# Machine-learning estimates for real and hypothetical materials (not calculations)

We ran ML-r2SCAN with HSE06's shift on Hf0.81Sr0.11Y0.08O1.688N0.108 glass (remark: a learned potential made the glass; this method failed a lab check) and found that its predicted Tauc-plot optical bandgap is 4.61 eV.

We ran ML-r2SCAN, quasi-harmonic to first order on Ba2GeS4 in Pnma, No. 62 and found that its α_V/3 at 300 K (r2SCAN) is 20.1 ppm/K.

We ran ML-DFT (r2SCAN) on Fe and Mn on each other's sites in MnFe4B2N in R32 (charge: 0) and found that its antisite pair formation energy (nearby sites) is -0.07 eV.

We ran ML-DFT (r2SCAN) on a neutral P vacancy in IrPO5 in C2/c (P-rich) and found that its E_f is 10.42 eV.